# Machine-learning estimates

When ScTaO4 (P-1) is calculated with ML-DFT (r2SCAN), the ν is 0.306. We ran ML-DFT (r2SCAN) on ZrGeAs2O9 (P1) and found that its ν is 0.229. We ran ML-DFT (r2SCAN) on Ga2Fe3Ni6Pt (Cmcm) and found that its ν is 0.329. When CdTi2O5 (Cmcm) is calculated with ML-DFT (r2SCAN), the ν is 0.363. When RuSeS (P213) is calculated with ML-DFT (r2SCAN), the ν is 0.214. When Ca8GaGe3Pd12C3 (R-3m) is calculated with ML-DFT (r2SCAN), the ν is 0.330. We ran ML-r²SCAN+rVV10 on InS2 (P-1) and found that its ν is 0.288. When Sc6Cu2Sn3Pd18Au16 (Cmmm) is calculated with ML-DFT (r2SCAN), the ν is 0.370. We ran ML-DFT (r2SCAN) on Hf2Ni21Ti6 (P-62m) and found that its ν is 0.307. When La9Hf2AlGa9Rh6 (P3m1) is calculated with ML-DFT (r2SCAN), the ν is 0.333. We ran ML-r²SCAN+rVV10 on As6Tc6 (Pbca) and found that its ν is 0.306. When Y3Al3HfSe8 (R-3m) is calculated with ML-r²SCAN+rVV10, the ν is 0.234. We ran ML-DFT (r2SCAN) on Ta3GaSi (Cmmm) and found that its ν is 0.253. When Re4Ge3Te3Ir2 (P4/nmm) is calculated with ML-DFT (r2SCAN), the ν is 0.248. We ran ML-DFT (r2SCAN) on La2Mg4RuS (Amm2) and found that its ν is 0.293. We ran ML-DFT (r2SCAN) on Ba2CuSi6Al (R-3m) and found that its ν is 0.240.